Surrogate-model predictions

Within estimated r2SCAN+rVV10, a film of cubic TmAu (110) on tetragonal tin dioxide (110) (remark: this method failed a lab check: work of separation) is found to have a work of separation of 2.88 J/m2.

Within estimated r2SCAN+rVV10, a film of hexagonal tungsten carbide (10-11) on tetragonal tetrapalladium sulfide (110) is found to have a work of separation of 4.53 J/m2.